Estimated by a model fitted to DFT

At the ML-estimated HSE06 level, Re occupying one Ga site paired with one As atom in place of a host N atom at nearest-neighbour distance in wurtzite GaN shows a binding energy of the pair in charge state 0 of 0.59 eV.

According to estimated HSE06, a Mo_Hf substitution next to Si replacing an O atom in monoclinic HfO2 has a charge-conserving binding energy for Mo_Hf(0) + Si_O(0) → Mo_Hf–Si_O(0) of 1.99 eV.

According to surrogate HSE06, a nearest-neighbor pair of B on the Si site and As at a Si site in α-quartz SiO2 has a pair binding energy at total charge +1 of 0.28 eV.

According to estimated HSE06, Ag on Si's site next to Sb on Si's site in silicon (remark: shallow levels aren't counted) has a 0/-1 transition level relative to the CBM (downward) of 0.35 eV.

At the ML-predicted r2SCAN level, Mo interstitial with charge +4 in θ-Al2O3 shows a migration barrier of 1.73 eV.

According to ML-HSE06, a complex of substitutional Re on the B sublattice and an O_i interstitial in h-BN (P63/mmc) (remark: shallow levels aren't counted) has a charge transition level (0/-1) below the conduction band minimum of 2.51 eV.

According to estimated DFT-HSE06, the complex formed by a Cl interstitial defect and a vanadium dopant on a Si site in 4H-SiC (P6₃mc, no. 186) has a complex binding energy ((vanadium_Si-Clᵢ)•• formed from vanadium_Si• + Clᵢ•, positive if bound) of 0.62 eV.

At the estimated HSE06 level, interstitial Mo in the +3 charge state in GeO2 (P3121) (α-quartz) shows a long-range migration barrier of 1.13 eV.

At the ML-estimated HSE06 level, Br occupying one O site with a single F interstitial as its nearest neighbour in rutile SnO2 (P42/mnm) (remark: shallow levels aren't counted) shows a transition level below conduction band (+1/0) of 2.04 eV.

At the ML-r2SCAN level, the -5 state of Li_Y with a neighbouring V_Y in Y2O3 (Ia-3) (bixbyite) shows a migration energy of 1.93 eV.

According to surrogate HSE06, the Be_Ce-Si_Ce complex in ceria (CeO2) (Fm-3m) has a binding energy (positive if they attract) (between neutral defects) of 0.83 eV.

According to ML-predicted HSE06, C substituting for As next to a Ni atom at an interstitial site in zinc-blende GaAs (F-43m) has a binding energy for C_As(-1) + Ni_i(+2) → C_As–Ni_i(+1) of 0.75 eV.

According to surrogate HSE06, the interstitial S atom with charge -2 in ZnSe (F-43m) (zinc-blende) has a migration enthalpy of 1.15 eV.

According to estimated HSE06, the interstitial B atom [-1] in LaAlO3 (rhombohedral) has an activation energy for migration of 1.96 eV.

At the estimated HSE06 level, the Cl_O-H_i pair in rutile (TiO2) shows a binding energy (positive if they attract) (between neutral defects) of -0.06 eV.

According to surrogate HSE06, a Li atom at an interstitial site beside O replacing a Ge atom in diamond-cubic Ge (remark: shallow levels aren't counted) has a ε(0/-1) − E_V of 0.45 eV.

According to estimated HSE06, substitutional In on the C sublattice paired with substitutional Mg on the C sublattice in C (Fd-3m) has a charge-neutral pair binding energy of 6.53 eV.

According to surrogate r2SCAN, interstitially diffusing W [+2] in zinc-blende GaP has a migration energy of 1.31 eV.

According to ML-estimated HSE06, the S-on-N substitution and the Sn-on-Al substitution side by side in wurtzite AlN (P63mc) has a binding energy of the neutral pair of 2.07 eV.

At the surrogate HSE06 level, the Ta_Sn substitutional defect with a single Sr atom replacing Sn as its nearest neighbour in alpha-SnO shows an energy gain upon Sr_Sn(0) + Ta_Sn(+1) → Sr_Sn–Ta_Sn(+1) of 0.05 eV.

According to surrogate HSE06, Sb substituting for In next to Zr in place of one In atom in zinc-blende InP (remark: shallow levels aren't counted) has a +3/+2 ionization level above the VBM of 0.54 eV.

At the ML-HSE06 level, P in place of one Si atom paired with substitutional Zn on the Si sublattice in beta-Si3N4 shows a binding energy of the complex formed via P_Si(+1) + Zn_Si(-2) → P_Si–Zn_Si(-1) of 1.48 eV.